Machine-learning estimates, not calculations

trigonal CaZn<sub>2</sub>P<sub>2</sub>(0001) with a tetragonal NbAs(101) overlayer / estimated r2SCAN+rVV10 (remark: this method failed a lab check: work of separation) / work of separation per unit area: 1.22 J m⁻²
orthorhombic PtSi(100) with a cubic Mo<sub>3</sub>Ga(111) overlayer / estimated r2SCAN+rVV10 / work of separation per unit area: 4.54 J m⁻²